Surrogate-model predictions

C on Al's site next to a vacancy of Al in theta-Al2O3 (space group C2/m) was studied in ML-predicted HSE06 (remark: shallow levels aren't counted), where its +1/0 charge-state transition energy above the VBM equals 0.79 eV.

The B_Hf-Cu_i complex in monoclinic HfO2 was studied in ML-HSE06 (remark: shallow levels aren't counted), where its position of the +2/+1 level above the VBM equals 0.88 eV.

Sn on Al's site next to Ti on Al's site in wurtzite AlN (space group P63mc) was studied in estimated HSE06 (remark: shallow levels aren't counted), where its +1/0 level relative to the VBM equals 4.14 eV.